Compound & Symmetry & System & Theory & Remark & Result \\
\hline
glassy Ga$_2$O$_3$-ZnO-HfO$_2$ (molar ratio 30.7:57.5:11.8) & - & - & ML-r2SCAN+rVV10 & a learned potential made the glass & formation energy E$_f$ -2.0 eV atom⁻¹ \\
K$_2$VSe$_2$Te & P$\bar{1}$, triclinic & - & ML-r2SCAN+rVV10 & - & predicted VBM–CBM gap 0.8 eV \\
glassy SiO$_2$-WO$_3$-Ga$_2$O$_3$ (molar ratio 73.6:22.8:3.6) & - & - & ML-r2SCAN+rVV10 & a learned potential made the glass & modulus of elasticity in tension 50 GPa \\
CaThP$_2$ & I4$_1$/amd, tetragonal & - & ML-r²SCAN & - & elastic shear modulus 48 GPa \\
Na on Ga2AsSb(110) & - & - & ML-r2SCAN with HSE06 band edges & this method failed a lab check & electron barrier height 0.0 eV \\
IrFe$_4$Ni$_2$Al$_2$Si$_3$ & P$\bar{3}$m1, trigonal & - & ML-r²SCAN & - & predicted VBM–CBM gap 0.0 eV \\
melt-quenched amorphous Ga$_{66}$As$_{34}$ & - & - & ML-r2SCAN+D3 & a learned potential made the glass & predicted bandgap without tail states 1.6 eV \\
Sb(0001) bonded to O-terminated PtCoO$_2$(0001) & - & - & ML-r2SCAN+rVV10 & this method failed a lab check & ideal work of separation (W$_{sep}$) 1.6 J m-2 \\
Nb$_3$Rh contact to GaN(10$\bar{1}$0) & - & - & ML-r2SCAN with HSE06 band edges & this method failed a lab check & electron barrier height 0.8 eV \\
HfFe$_2$Si$_2$ & Pbcm, orthorhombic & - & ML-r²SCAN & - & resistivity ρ at 300 K 82 micro-ohm cm \\
W$_2$O$_3$S & P3m1, trigonal & - & ML-r2SCAN+rVV10 & without LO-TO splitting & top zone-centre optical mode 740 1/cm \\
Zr & P63/mmc & dilute Ge solute & ML-r²SCAN & - & dissolution energy from the elemental solute -1.1 eV \\
ZrPtTh & Pnma, orthorhombic & (100) surface plane & ML-r²SCAN & - & surface formation energy 1.5 J m-2 \\
double-layer Zr$_5$As$_2$S$_4$ & - & - & ML-r2SCAN+rVV10 & this method failed a lab check & interfacial work of separation 0.38 J m-2 \\
Ta$_2$NbO$_8$ & C2, monoclinic & (201) surface plane, from the bulk band edges & ML-r²SCAN & - & ionization potential (IP) 7.8 eV \\
BaH$_{14}$C$_{16}$S$_2$N$_6$ & P2$_1$/m, monoclinic & - & ML-r²SCAN & - & high-frequency dielectric constant ε$_∞$ (r2SCAN) 2.9 \\
SrMgPt$_2$In & I$\bar{4}$m2, tetragonal & - & ML-r²SCAN & - & K$_0$ 85 GPa \\
Mg$_8$BeCd$_3$O$_{12}$ & P6$_1$, hexagonal & (10$\bar{1}$0) surface plane, from the bulk band edges & ML-HSE & - & ionization potential (IP) 6.7 eV \\
Au$_5$Zn$_4$Ga & P4/mmm, tetragonal & - & ML-r²SCAN & - & predicted VBM–CBM gap 0.0 eV \\
CaS & Fm-3m & N on S's site & ML-HSE & further charges may be stable & (0/-) CTL above the VBM 1.4 eV \\
Y$_3$SiTe$_2$ & P$\bar{3}$m1, trigonal & (01$\bar{1}$2) surface plane & ML-r2SCAN+rVV10 & - & work function Φ 3.3 eV \\
Tl7Te5 & C2/m & - & ML-HSE06+D3 & - & formation energy per atom -0.3 eV atom⁻¹ \\
NiTe$_2$/1L-MoSe$_2$ junction & - & - & ML-r2SCAN+rVV10 & - & unrelaxed separation energy per unit area 0.3 J m-2 \\
Pu$_3$Ni$_4$PdPtPb & Ima2, orthorhombic & - & ML-r²SCAN & - & Drude plasma energy ħΩ_p 1.5 eV \\